At the ML-RPBE level, the (110) surface of Mn7Zn17Si8 in Fm-3m shows an E_ads(O) from RPBE of -0.7 eV.
According to ML-RPBE, the (01-18) surface of Na4MnPu3S8 in R-3m has an adsorption energy of OH calculated with the RPBE functional of -0.1 eV.
At the ML-RPBE level, a PbHfO₃(101̄4) slab in R3̄ shows an E_ads(S) from RPBE of 0.6 eV.
According to ML-RPBE, an AgAsSe(100) slab in P2₁ has an E_ads(H) from RPBE of 0.8 eV.